Read every value below as a machine-learned estimate of what the stated method would give, not as a calculation or measurement. Some random noise has been added.

Based on ML-r2SCAN, the best-site segregation energy (interface minus semiconductor interior) for HfN (rock salt) on Si(110) with one Ta atom in an interstitial position at the interface (remark: an idealized interface) is estimated at -1.46 eV.
The short answer is that the ML-HSE06 pairwise binding energy for one Mn atom in an interstitial position immediately neighbouring one Br atom in place of a host Ge atom in SiGe (F-43m) (remark: all defects neutral) is 1.61 eV.
System: the Fe_i defect placed at the TaNi2 (relaxed from COD 1522278)-on-Ge(111) interface (remark: an idealized interface); functional: ML-r2SCAN; dopant segregation energy (positive if the dopant prefers the semiconductor interior to every interface site): -2.44 eV.
Estimated pair dissociation energy (energy needed to split the neutral pair into isolated neutral defects) for a complex of an interstitial C atom and Al substituting for Ce at nearest-neighbour separation in fluorite CeO2 (ML-HSE06): 3.3 eV.
Within ML-r2SCAN+rVV10, the work of separation (relaxed separated slabs minus the joined interface, per unit area, with the impurity on its preferred side) for Pt3Sn(111) bonded to MgF2(101) (rutile structure) with H at 0.19 monolayer coverage in between (remark: this method failed a lab check: a work of adhesion's change between two substrates) comes to 0.6 J/m2.
Using ML-HSE06, we find that the neutral-pair binding energy for the first-neighbour pair formed by the Ge-on-Ti substitution and the In_Ti substitutional defect in rutile TiO2 is 0.70 eV.
For a cluster of three Sb substituted next to a vacancy in silicon with the Cr_i defect attached, the ML-HSE06 neutral-interstitial binding energy is about 1.82 eV.
Method: ML-HSE06; property: attachment energy (one extra neutral interstitial joining a neutral cluster, positive if bound); structure: the defect in Ge (Fd-3m) made by adding the Co_i defect to a vacancy decorated with two Zn on adjacent substitutional sites; value: 2.1 eV.
The predicted relaxed separation work (lower of the values for leaving the impurity on the film or on the substrate) for the interface between TiAl(101) and PtCoO2(01-12) (delafossite structure) containing H at a coverage of 0.80 ML (remark: this method has passed no lab check, and failed one on pairs that react), using ML-r2SCAN+rVV10, is 1.7 J/m2.
Next is one N atom in an interstitial position directly beside C substituting for Ge in SiGe, where ML-HSE06 puts the complex binding energy (sum of the two neutral formation energies minus that of the neutral pair) at about 1.1 eV.
The ML-HSE06 defect-pair binding energy for a pair of adjacent defects in ZnTe comprising N occupying one Te site and a single Au interstitial (remark: all defects neutral) is 1.2 eV.
Method: ML-HSE06; property: pair binding strength (energy by which the neutral pair lies below its separate neutral constituents); structure: the nearest-neighbour configuration of an interstitial Fe atom and substitutional Ti in Si (Fd-3m); value: 1.8 eV.
Applied to Al on a host lattice site at the buried interface of Ta2B (relaxed from COD 1511330)-covered Si(111) (remark: an idealized interface), ML-r2SCAN gives the interface segregation energy (lowest-energy interface site minus semiconductor bulk site) as about -1.01 eV.
In the ML-HSE06 description of zinc-blende BAs containing an interstitial Hf atom and an extra Ni atom between lattice sites as nearest neighbours, the complex binding energy (sum of the two neutral formation energies minus that of the neutral pair) is 1.4 eV.
The ML-r2SCAN number for the dopant segregation energy (positive if the dopant prefers the semiconductor interior to every interface site) of Mn at an interstitial site at the interface of Si(111) with an overlayer of Cu (fcc) (remark: an idealized interface) is -1.54 eV.
When Pt substituting for Ge and a substitutional Bi atom in adjacent positions in the Ge (Fd-3m) lattice is treated with ML-HSE06, the neutral complex binding energy is 1.46 eV.
The ML-r2SCAN bulk-to-interface transfer energy (dopant energy at the best interface site minus that in the semiconductor) for the Ga/Si(111) heterointerface hosting Al on the Si sublattice (remark: an idealized interface) is -0.2 eV.
For the first-neighbour pair formed by an extra Cu atom between lattice sites and a single Hf vacancy in HfO2 (Pca21), the ML-HSE06 defect-pair binding energy (all species neutral, positive for attraction) is 7.9 eV.
